Machine-learning estimates for real and hypothetical materials (not calculations):

single-layer ZrSe3 on a PdTe2 electrode | ML-r2SCAN+rVV10 with HSE06 band edges (remark: this method failed a lab check) | electron barrier: 0.4 eV
single-layer SnSe on a NiSi2(111) electrode | ML-r2SCAN+rVV10 with HSE06 band edges (remark: this method failed a lab check) | electron barrier: 0.8 eV
single-layer SnSe on a Pb(111) electrode | ML-r2SCAN+rVV10 with HSE06 band edges (remark: this method failed a lab check) | electron barrier: 0.6 eV
single-layer PtTe2 on a PdBi2 electrode | ML-r2SCAN+rVV10 with HSE06 band edges (remark: this method failed a lab check) | electron barrier: 0.5 eV
single-layer ZrS3 on a Pd(110) electrode | ML-r2SCAN+rVV10 with HSE06 band edges (remark: this method failed a lab check) | electron barrier: 0.5 eV
single-layer α-In2Se3 (tetrahedral In down) on a Zn(10-10) electrode | ML-r2SCAN+rVV10 with HSE06 band edges (remark: this method failed a lab check) | electron barrier: 0.2 eV
monolayer SnS2 on Pd(111) | ML-r2SCAN+rVV10 with HSE06 band edges (remark: this method failed a lab check) | electron barrier: 0.4 eV
single-layer InSe on a Re(0001) electrode | ML-r2SCAN+rVV10 with HSE06 band edges (remark: this method failed a lab check) | electron barrier: 0.7 eV
monolayer GaS on Pt3Sn(111) | ML-r2SCAN+rVV10 with HSE06 band edges (remark: this method failed a lab check) | electron barrier: 1.2 eV
monolayer α-In2Se3 (tetrahedral In down) on Au(100) | ML-r2SCAN+rVV10 with HSE06 band edges (remark: this method failed a lab check) | electron barrier: 0.4 eV
monolayer h-BN on TiN(100) | ML-r2SCAN+rVV10 with HSE06 band edges (remark: this method failed a lab check) | electron barrier: 1.3 eV
single-layer Bi2Se3 on a CoSi2(111) electrode | ML-r2SCAN+rVV10 with HSE06 band edges (remark: this method failed a lab check) | electron barrier: -0.6 eV